- HfRhAgAu [Pmmm, no. 47], (Ag_Rh + Rh_Ag) defect complex, charge: 0: ML-DFT-r2SCAN swap energy ΔE_swap for two nearby atoms 0.02 eV
- V2Cr2C3 [C2/m, no. 12], one chromium and one vanadium atom with their lattice sites swapped, charge: 0: ML-DFT-r2SCAN swap energy ΔE_swap for two nearby atoms 0.79 eV
- LaTeF [P4/nmm, no. 129], (F_Te + Te_F) defect complex, charge: 0: ML-DFT-r2SCAN swap energy ΔE_swap for two nearby atoms 3.01 eV
- Mo2Pt [C2/m, no. 12], (Pt_Mo + Mo_Pt) defect complex, charge: 0: ML-DFT-r2SCAN swap energy ΔE_swap for two nearby atoms 1.04 eV
- NiNb2O6 [P42/mnm], Ni and Nb on each other's sites, charge: 0: ML-r2SCAN+U swap energy ΔE_swap for two nearby atoms 0.58 eV
- Ta3Ge [Pm-3n, no. 223], (Ge_Ta + Ta_Ge) defect complex, charge: 0: ML-DFT-r2SCAN swap energy ΔE_swap for two nearby atoms 0.68 eV
- La8RuRhIr2 [P2/m, no. 10], (Ru_Rh + Rh_Ru) defect complex, charge: 0: ML-DFT-r2SCAN swap energy ΔE_swap for two nearby atoms -0.06 eV
- Mg3MnIr2 [Fd-3m, no. 227], (Mg_Mn + Mn_Mg) defect complex, charge: 0: ML-DFT-r2SCAN swap energy ΔE_swap for two nearby atoms 0.84 eV
- chalcopyrite MgGeP2, (Mg_Ge + Ge_Mg) defect complex, charge: 0: ML-DFT-r2SCAN swap energy ΔE_swap for two nearby atoms 1.63 eV
- Ca3SnTe4 [Cmmm, no. 65], (Sn_Ca + Ca_Sn) defect complex, charge: 0: ML-r2SCAN+rVV10 swap energy ΔE_swap for two nearby atoms 0.20 eV
- Mg5Ni6Ga [Immm, no. 71], (Ga_Ni + Ni_Ga) defect complex, charge: 0: ML-DFT-r2SCAN swap energy ΔE_swap for two nearby atoms 0.44 eV
- Ni3Ag5 [Cmmm], Ni and Ag on each other's sites, charge: 0: ML-DFT-r2SCAN swap energy ΔE_swap for two nearby atoms -0.07 eV
- ScTe [Cmcm, no. 63], (Te_Sc + Sc_Te) defect complex, charge: 0: ML-DFT-r2SCAN swap energy ΔE_swap for two nearby atoms 5.58 eV
- Co2RhSn [Fm-3m, no. 225], (Sn_Rh + Rh_Sn) defect complex, charge: 0: ML-DFT-r2SCAN swap energy ΔE_swap for two nearby atoms 1.37 eV
- SrCN2 [R-3m, no. 166], (C_N + N_C) defect complex, charge: 0: ML-DFT-r2SCAN swap energy ΔE_swap for two nearby atoms 3.05 eV
- MgZnS2 [P-4m2, no. 115], (Mg_Zn + Zn_Mg) defect complex, charge: 0: ML-r2SCAN+rVV10 swap energy ΔE_swap for two nearby atoms -0.06 eV
- SrIrZn3 [I4mm, no. 107], (Ir_Zn + Zn_Ir) defect complex, charge: 0: ML-DFT-r2SCAN swap energy ΔE_swap for two nearby atoms 0.52 eV
- La4Al2O9 [P21/c, no. 14], (Al_La + La_Al) defect complex, charge: 0: ML-DFT-r2SCAN swap energy ΔE_swap for two nearby atoms 4.22 eV
- BiNb7O19 [P-6c2, no. 188], (Bi_Nb + Nb_Bi) defect complex, charge: 0: ML-DFT-r2SCAN swap energy ΔE_swap for two nearby atoms 1.74 eV
- LaMg2GaO5 [Cmcm, no. 63], (Mg_Ga + Ga_Mg) defect complex, charge: 0: ML-DFT-r2SCAN swap energy ΔE_swap for two nearby atoms 0.97 eV
- SrPtIn [Pnma, no. 62], (In_Pt + Pt_In) defect complex, charge: 0: ML-DFT-r2SCAN swap energy ΔE_swap for two nearby atoms 1.50 eV
- Sc4Pd3Pt [R-3m, no. 166], (Pt_Pd + Pd_Pt) defect complex, charge: 0: ML-DFT-r2SCAN swap energy ΔE_swap for two nearby atoms 0.02 eV
- In2Te5 [C2/m, no. 12], (In_Te + Te_In) defect complex, charge: 0: ML-r2SCAN+rVV10 swap energy ΔE_swap for two nearby atoms 1.52 eV
- ScTa3N6 [P21/m, no. 11], (Ta_Sc + Sc_Ta) defect complex, charge: 0: ML-DFT-r2SCAN swap energy ΔE_swap for two nearby atoms 0.34 eV
- Zr4NiBi2 [I4/mcm], Bi and Zr on each other's sites, charge: 0: ML-DFT-r2SCAN swap energy ΔE_swap for two nearby atoms 3.17 eV
- Cu3Cr4Se8 [Imm2, no. 44], (Se_Cr + Cr_Se) defect complex, charge: 0: ML-r2SCAN+rVV10 swap energy ΔE_swap for two nearby atoms 3.60 eV
- CaFeAgP [P4/nmm, no. 129], (Ca_P + P_Ca) defect complex, charge: 0: ML-DFT-r2SCAN swap energy ΔE_swap for two nearby atoms 4.13 eV
- chalcopyrite MgSnSb2, (Mg_Sn + Sn_Mg) defect complex, charge: 0: ML-DFT-r2SCAN swap energy ΔE_swap for two nearby atoms 0.73 eV
- CaAg2Ge2 [I4/mmm, no. 139], (Ge_Ag + Ag_Ge) defect complex, charge: 0: ML-DFT-r2SCAN swap energy ΔE_swap for two nearby atoms 0.75 eV
- NbCoTe5 [Cmcm], Nb and Co on each other's sites, charge: 0: ML-r2SCAN+rVV10 swap energy ΔE_swap for two nearby atoms 1.86 eV
- Th3Au3Pb4 [I-43d, no. 220], (Au_Pb + Pb_Au) defect complex, charge: 0: ML-DFT-r2SCAN swap energy ΔE_swap for two nearby atoms 1.41 eV
- YMn2SiP [Cmcm, no. 63], (Mn_Si + Si_Mn) defect complex, charge: 0: ML-DFT-r2SCAN swap energy ΔE_swap for two nearby atoms 2.47 eV